Crystal, Space group, Case, Theory, Remark, Result
Hf2In, No. 139, -, ML-PBEsol with spin–orbit coupling, -, room-temperature resistivity 29.4 μΩ-cm
I4/mcm SrS2(112) on P42/mnm MgF2(100), -, -, ML-r²SCAN+rVV10, this method failed a lab check, ideal work of separation 0.73 J/m²
cubic GaAs(111)B covered by orthorhombic NaAlF4(010), -, -, ML-r²SCAN+rVV10 with HSE06 band edges, -, band offset VBM(NaAlF4) − VBM(GaAs) -5.94 eV
HfPt3/InGaAs2(110) Schottky junction, -, -, ML-r²SCAN, -, interfacial energy γ 1.06 J/m²
BaTiSi3O9, P-6c2, Si vacancy, ML-r²SCAN with HSE06 band edges, further charges may be stable, donor level (0/+1) above Ev 1.68 eV
NaPd2Co3, No. 164, -, ML-r²SCAN, -, B0 86 GPa
Cd2SnS4, No. 122, -, ML-r²SCAN, -, ion-clamped dielectric constant (r²SCAN) 5.60
amorphous Bi62Ba38 oxide, -, -, ML-r²SCAN+rVV10, a learned potential made the glass, Young's modulus 33.4 GPa
Ni3Ge on β-Ga2O3(001), -, -, ML-r²SCAN with HSE06 band edges, this method failed a lab check, Schottky barrier to the conduction band 0.94 eV
Ba3NBr3, No. 12, -, ML-HSE, -, predicted band gap 2.56 eV
BiScBr4, Cmmm, -, ML-r²SCAN, -, static dielectric constant κ 10.7
CaCd2TeO6, P21/c, -, "ML-HSE06, on the structure from r²SCAN", -, clamped-ion dielectric permittivity ε(∞) 3.77